Predictions of a model fitted to DFT for possibly hypothetical materials.

- ReCd on amorphous ZrO2 with 2 O/nm² between them: ML-r2SCAN meta-GGA (remark: a learned potential made the glass) W_sep (unrelaxed) 1.72 J m-2
- Ba3Au on a-Al2O3: ML-r2SCAN meta-GGA (remark: a learned potential made the glass) W_sep (unrelaxed) 2.14 J m-2
- crystalline Ta3TcN4 on a-ZrO2: ML-r2SCAN meta-GGA (remark: a learned potential made the glass) W_sep (unrelaxed) 1.69 J m-2
- Ru3Cu on amorphous HfSiO4: ML-r2SCAN meta-GGA (remark: a learned potential made the glass) W_sep (unrelaxed) 1.03 J m-2
- Au3Co on a-SiO2: ML-r2SCAN meta-GGA (remark: a learned potential made the glass) W_sep (unrelaxed) 0.11 J m-2
- crystalline RuTa on a-HfO2: ML-r2SCAN meta-GGA (remark: a learned potential made the glass) W_sep (unrelaxed) 3.42 J m-2
- largely disordered Pb3Ti on amorphous HfO2: ML-r2SCAN meta-GGA (remark: a learned potential made the glass) W_sep (unrelaxed) 1.10 J m-2
- ZnSi on a-Al2O3: ML-r2SCAN meta-GGA (remark: a learned potential made the glass) W_sep (unrelaxed) 1.17 J m-2
- Ru3Mg on a-Al2O3, with 7 interfacial O atoms per nm²: ML-r2SCAN meta-GGA (remark: a learned potential made the glass) W_sep (unrelaxed) 2.82 J m-2
- crystalline MoHfC2 on amorphous ZrO2: ML-r2SCAN meta-GGA (remark: a learned potential made the glass) W_sep (unrelaxed) 2.11 J m-2
- Hf3Ti on a-HfSiO4: ML-r2SCAN meta-GGA (remark: a learned potential made the glass) W_sep (unrelaxed) 3.20 J m-2
- Hf3Zr on a-Al2O3: ML-r2SCAN meta-GGA (remark: a learned potential made the glass) W_sep (unrelaxed) 3.83 J m-2
- crystalline Sr3HfN4 on a-HfO2, with 4.5 interfacial O atoms per nm²: ML-r2SCAN meta-GGA (remark: a learned potential made the glass) W_sep (unrelaxed) 3.27 J m-2
- YOs on a-ZrO2: ML-r2SCAN meta-GGA (remark: a learned potential made the glass) W_sep (unrelaxed) 3.68 J m-2
- crystalline Pt3W on a-Al2O3, with 7 interfacial O atoms per nm²: ML-r2SCAN meta-GGA (remark: a learned potential made the glass) W_sep (unrelaxed) 1.91 J m-2
- crystalline MoTa on a-Al2O3: ML-r2SCAN meta-GGA (remark: a learned potential made the glass) W_sep (unrelaxed) 2.73 J m-2
- BeRe on a-SiO2: ML-r2SCAN meta-GGA (remark: a learned potential made the glass) W_sep (unrelaxed) 1.83 J m-2
- crystalline MoTiC2 on a-HfSiO4: ML-r2SCAN meta-GGA (remark: a learned potential made the glass) W_sep (unrelaxed) 0.83 J m-2
- Au3Ir on a-HfO2: ML-r2SCAN meta-GGA (remark: a learned potential made the glass) W_sep (unrelaxed) 0.73 J m-2
- largely disordered LuV on amorphous HfSiO4: ML-r2SCAN meta-GGA (remark: a learned potential made the glass) W_sep (unrelaxed) 3.58 J m-2
- Tl3W on a-ZrO2: ML-r2SCAN meta-GGA (remark: a learned potential made the glass) W_sep (unrelaxed) 0.44 J m-2
- Ta3Hf on a-ZrO2, with 7 interfacial O atoms per nm²: ML-r2SCAN meta-GGA (remark: a learned potential made the glass) W_sep (unrelaxed) 3.08 J m-2
- crystalline W3HfC4 on a-ZrO2: ML-r2SCAN meta-GGA (remark: a learned potential made the glass) W_sep (unrelaxed) 2.06 J m-2
- Au3Ag on amorphous HfO2 with 2 O/nm² between them: ML-r2SCAN meta-GGA (remark: a learned potential made the glass) W_sep (unrelaxed) 1.95 J m-2
- Au3Hf on a-SiO2: ML-r2SCAN meta-GGA (remark: a learned potential made the glass) W_sep (unrelaxed) 0.51 J m-2
- Be3Lu on a-HfO2: ML-r2SCAN meta-GGA (remark: a learned potential made the glass) W_sep (unrelaxed) 3.55 J m-2
- W3Si on a-Al2O3: ML-r2SCAN meta-GGA (remark: a learned potential made the glass) W_sep (unrelaxed) 1.56 J m-2
- Co3Al on amorphous Al2O3: ML-r2SCAN meta-GGA (remark: a learned potential made the glass) W_sep (unrelaxed) 1.70 J m-2
- Ta3Zr on a-Al2O3, with 7 interfacial O atoms per nm²: ML-r2SCAN meta-GGA (remark: a learned potential made the glass) W_sep (unrelaxed) 2.20 J m-2
- crystalline VW on a-HfSiO4: ML-r2SCAN meta-GGA (remark: a learned potential made the glass) W_sep (unrelaxed) 2.25 J m-2
- largely disordered Sc3Ni on a-Al2O3: ML-r2SCAN meta-GGA (remark: a learned potential made the glass) W_sep (unrelaxed) 4.47 J m-2
- crystalline Ni3W on amorphous HfO2: ML-r2SCAN meta-GGA (remark: a learned potential made the glass) W_sep (unrelaxed) 2.40 J m-2